Estimated by a model fitted to DFT

When a single Fe atom replacing Ga in the first coordination shell of one Hf atom in place of a host Ga atom in β-Ga2O3 [C2/m] is calculated with ML-HSE06, the binding energy in the neutral charge state is 1 eV. We ran estimated HSE06 on indium substituting for zinc paired with lanthanum replacing a zinc atom in wurtzite ZnO [P63mc] and found that its binding energy of the neutral pair is -0.43 eV. When Ga on Al's site next to Te on N's site in wurtzite AlN [P63mc] is calculated with ML-predicted HSE06 (remark: shallow levels aren't counted), the transition level above valence band (0/-1) is 5.33 eV. We ran ML-predicted HSE06 on In on W's site next to a vacancy of W in bulk 2H-WS2 and found that its binding energy of the -2 complex is 0.68 eV. We ran ML-HSE06 on Ga occupying one Hf site and Fe at a site normally held by Hf on neighbouring sites in Hf0.5Zr0.5O2 in hafnia's polar orthorhombic form, with Hf and Zr in alternate (001) planes (remark: shallow levels aren't counted) and found that its transition level above valence band (+2/+1) is 0.4 eV. When Na on Al's site next to interstitial H in α-Al2O3 is calculated with surrogate HSE06, the charge-conserving binding energy for Na_Al(-2) + H_i(+1) → Na_Al–H_i(-1) is 1.58 eV. We ran surrogate HSE06 on Zn in place of one Si atom paired with a Fe interstitial in hafnon, HfSiO4 (remark: shallow levels aren't counted) and found that its depth of the +3/+2 level below the CBM is 6.75 eV. When Mo at a site normally held by Hf directly beside one Ca atom in place of a host Hf atom in monoclinic HfO2 [P21/c] is calculated with ML-estimated HSE06 (remark: shallow levels aren't counted), the ε(+3/+2) above the valence band maximum is 0.14 eV. When In substituting for La next to an extra, interstitial F atom in rhombohedral LaAlO3 is calculated with estimated HSE06, the binding energy (Fermi level at mid-gap) is 0.27 eV. We ran ML-predicted HSE06 on boron in place of one carbon atom paired with substitutional platinum on the carbon sublattice in C [Fd-3m] and found that its stabilization energy of the pair in B_C(-1) + Pt_C(0) → B_C–Pt_C(-1) is 0.3 eV. When the P_Ga-S_N complex in wurtzite GaN [P63mc] is calculated with surrogate HSE06, the fixed-charge binding energy for P_Ga(0) + S_N(+1) → P_Ga–S_N(+1) is 0.91 eV. We ran ML-predicted HSE06 on the F_O-Mn_i complex in hexagonal La2O3 [P-3m1] and found that its binding energy (positive if they attract) (Fermi level at the conduction band's bottom) is 0.58 eV. We ran ML-predicted HSE06 on Pd substituting for Si next to a Sc atom occupying a Si site in 4H-SiC and found that its binding energy of the neutral pair is 0.47 eV. When the first-neighbour pair formed by the In vacancy and a single Ge atom replacing In in In0.5Ga0.5As, with In and Ga in alternate (001) planes (the real alloy is mostly random) is calculated with ML-HSE06, the binding energy for Ge_In(+1) + v_In(-2) → Ge_In–v_In(-1) is 0.65 eV. When the first-neighbour pair formed by one La atom in place of a host In atom and a single P atom replacing In in zinc-blende InP is calculated with ML-estimated HSE06, the binding energy (positive if they attract) (Fermi level at mid-gap) is 0.26 eV. When Mg at a site normally held by Ga with one Mn atom in place of a host Ga atom as its nearest neighbour in zinc-blende GaP [F-43m] is calculated with ML-estimated HSE06, the binding energy for Mg_Ga(-1) + Mn_Ga(0) → Mg_Ga–Mn_Ga(-1) is 0.14 eV. When C_O–V_O pair in charge state 0 in GeO2 (α-quartz) is calculated with ML-estimated r2SCAN, the diffusion barrier is 3.11 eV. When the 1NN complex of Mo substituting for W with the Na_W substitutional defect in 2H-WSe2 is calculated with ML-HSE06, the energy gain upon Mo_W(0) + Na_W(-1) → Mo_W–Na_W(-1) is 0.12 eV. When N substituting for O paired with an Y_Si substitution in α-quartz SiO2 is calculated with estimated HSE06, the pair binding energy at total charge -1 is 0.08 eV. When the Ba_Ca-Sn_Ca complex in alpha-CaF2 is calculated with ML-estimated HSE06, the energy gain upon Ba_Ca(0) + Sn_Ca(+2) → Ba_Ca–Sn_Ca(+2) is 0.25 eV. When vacancy-mediated Ti diffusion in YOF [R-3m] (rhombohedral, on Y's site, paired with a vacancy of Y, charge -2) is calculated with ML-HSE06, the migration barrier is 3.1 eV. When one Zn atom in place of a host Zr atom immediately neighbouring Sc occupying one Zr site in monoclinic ZrO2 is calculated with ML-estimated HSE06, the binding energy (positive if they attract) (Sc_Zr(0) + Zn_Zr(+1) → Sc_Zr–Zn_Zr(+1)) is 0.82 eV. We ran ML-predicted HSE06 on interstitial H as a nearest neighbour of an interstitial Co atom in zinc-blende SiGe (an ordered alloy) and found that its binding energy at E_F = the conduction band's bottom is 0.78 eV. We ran ML-predicted HSE06 on diffusing W interstitials carrying total charge +3 in zinc-blende AlAs and found that its long-range migration barrier is 1.74 eV. We ran ML-predicted HSE06 on the first-neighbour pair formed by a single S atom replacing O and Sc substituting for Mg in rock-salt MgO and found that its binding energy for E_F pinned at mid-gap is 0.01 eV.